Estimates, from a fitted model

Columns: ML-estimated bulk modulus [GPa]; ML-estimated total thermal conductivity [W/(m K)]; ML-estimated temperature of fusion [K]
Ti2Ga2C | 136 25.3 1800
Sr4ZrN4 | 78 2.24 1700
CsRb2Sn4Ge2Br15 | 13.6 0.295 590
Yb3Al6In2P11 | 76 3.55 1600
ordered TaSn0.5Si0.5 | 172 20.6 1900
MnPS | 78 9.0 1300
Ba0.85Ca0.15F2 | 60 2.68 1500
Ca2Fe5P5 | 74 6.2 1500